crystal & space group & method & ρλ figure of merit along the worst transport axis [×10⁻¹⁶ Ω m²] \\
\hline
CuZn & Cmcm & ML-r2SCAN meta-GGA & 8.5 \\
Sc₂Mg₄Ge₃ & C2/m & ML-r2SCAN meta-GGA & 35.9 \\
Ni₃Te₂ & R32 & ML-r2SCAN meta-GGA & 21.4 \\
Ba₂RhCu₃ & Fmmm & ML-r2SCAN meta-GGA & 44.1 \\
Mg2Ni7Al12 & P-6 & ML-r2SCAN meta-GGA & 31.5 \\
Ba₅Sr₅P₄O₃ & Pmmm & ML-r²SCAN+rVV10 & 156 \\
Pt₆FeGe & I-42m & ML-r2SCAN meta-GGA & 19.2 \\
Ca8CuAu2 & C2/m & ML-r2SCAN meta-GGA & 28.3 \\
Ti3Tl2B4 & P-3m1 & ML-r2SCAN meta-GGA & 37.4 \\
Sr₃Pd & Cmcm & ML-r²SCAN+rVV10 & 55 \\
Mn₂In₃Ga₁₂Sn₃Rh₂ & P-62m & ML-r2SCAN meta-GGA & 28.5 \\
Ba2Pd5Ge4 & Fmmm & ML-r2SCAN meta-GGA & 24.9 \\
Mg₂Zn & Cmcm & ML-r2SCAN meta-GGA & 11.6 \\
LaCu₉Zn₂ & I4₁/amd & ML-r2SCAN meta-GGA & 18.3 \\
Y3Mn2Ge3 & Cmcm & ML-r2SCAN meta-GGA & 70 \\
S₄AuSn₂ & Pmma & ML-r2SCAN meta-GGA & 114 \\
ZrTi₄NbCoRu₃ & P3m1 & ML-r2SCAN meta-GGA & 24.7 \\
AuPt₇Si₂Bi₂ & I4/mmm & ML-r2SCAN meta-GGA & 32.7 \\
Y₅Ag₂₇Sn₃Hg₆Rh₃ & P2/m & ML-r2SCAN meta-GGA & 33.3 \\
TaV₂Rh₃ & P4/mmm & ML-r2SCAN meta-GGA & 13.2 \\
Zn₃Ga₈Co₃CuIr & Cmme & ML-r2SCAN meta-GGA & 44.8 \\
TaNbRuPt & Pmmm & ML-r2SCAN meta-GGA & 7.3 \\
Ba₂YNiGe₂ & Cmcm & ML-r²SCAN+rVV10 & 171 \\
TaCo4Au7 & P-1 & ML-r2SCAN meta-GGA & 27.6 \\
La₂RuIn₃Ge₄ & P-4m2 & ML-r2SCAN meta-GGA & 52 \\
OsIr₂Si & P4/mmm & ML-r2SCAN meta-GGA & 12.1 \\
TiCo₄Ni₄ & I4/mmm & ML-r2SCAN meta-GGA & 11.7 \\
Hf₆TiSm & P4/mmm & ML-r2SCAN meta-GGA & 16.9 \\
Fe₂TeS₂ & Immm & ML-r2SCAN meta-GGA & 149 \\
Ti₂NiAl₃ & Fmmm & ML-r2SCAN meta-GGA & 37.8 \\
CuRh₆Zn₃ & P2₁/m & ML-r2SCAN meta-GGA & 23.1 \\
Sc₃Cu₃Al & C2/m & ML-r2SCAN meta-GGA & 30.0 \\